A fitted model's guesses for possibly hypothetical materials (not simulated directly).

Within ML-r²SCAN+rVV10, a (20-1)-oriented surface of silver zinc sulfide (Ag2ZnS2) in C2/m is found to have a VBM depth below vacuum of 5.6 eV.
the PtSn4/ZnO (000-1) metal-semiconductor junction was studied in ML-r²SCAN with HSE06 band edges (remark: this method failed a lab check), where its Schottky barrier to the conduction band equals 0.2 eV.
Cs3NaAg2Bi2 intermetallic in C2/m was studied in ML-r²SCAN, where its ΔEf equals -0.4 eV/atom.
CdTe/Hg0.25Cd0.625Mg0.125Te on MgSe(001) was studied in ML-HSE06 + spin-orbit coupling (remark: this method failed a lab check), where its ΔEv (first layer relative to the second layer) equals -0.1 eV.
the TiOs/InGaP2 (001) metal-semiconductor junction was studied in ML-r²SCAN, where its specific interfacial energy equals 0.7 J/m².
Zr6NbBi2 intermetallic in P-62m was studied in ML-r²SCAN, where its modulus of elasticity in shear equals 41 GPa.
Within ML-r²SCAN, Eu5Ta6Sn4Ru4 intermetallic in P2_1/m is found to have a resistivity ρ at 300 K of 121 μΩ-cm.
Within ML-r²SCAN with HSE06's shift, glassy As0.24Te0.19Se0.57 (remark: a learned potential made the glass; this method failed a lab check) is found to have a predicted Tauc-plot optical bandgap of 1.1 eV.
amorphous Bi68Ti20Y12 oxide was studied in ML-r²SCAN (remark: a learned potential made the glass), where its DC dielectric constant equals 26.
Within ML-HSE06, a (10-1)-oriented surface of bismuth magnesium scandium selenide (BiMgScSe4) in P2/m (from the bulk band edges) is found to have a VBM depth below vacuum of 5.3 eV.
Within ML-rev-vdW-DF2, NaPtPS4 in Amm2 is found to have a ΔEf of -0.6 eV/atom.
Within ML-r²SCAN+rVV10, the Ti (10-10)/single-layer WSe2 contact is found to have an energy per unit area to separate the interface into unrelaxed slabs of 1.9 J/m².